K₄SrGe₃O₉ in Ama2; ML-r²SCAN; elastic modulus c11 96 GPa